Rough figures, taken from calculations and perturbed at random

Q: What does approximate HSE06 give for a pair made of substitutional Sr on the Hf site and substitutional C on the O site in orthorhombic HfO₂ [Pca2₁] (remark: C_O–Sr_Hf(+4) has rearranged away from the named sites; C_O–Sr_Hf(+4) may not be converged)?
A: The transition level ε(+4/+1) measured from the VBM is 2.72 eV.